1. interface of InAs1−xPx (x = 0.625) with InAs1−xSbx (x = 0.0625), (001) orientation, at the in-plane lattice constant of In0.375Ga0.625As: ML-HSE06 + SOC (remark: this method failed a lab check) CBO (InAs0.9375Sb0.0625 relative to InAs0.375P0.625) -0.29 eV
2. interface of InxGa1−xP (x = 0.4375) with AlAs1−xSbx (x = 0.875), (110) orientation, at the in-plane lattice constant of GaSb: ML-HSE06 + SOC (remark: this method failed a lab check) CBO (AlAs0.125Sb0.875 relative to In0.4375Ga0.5625P) 1.17 eV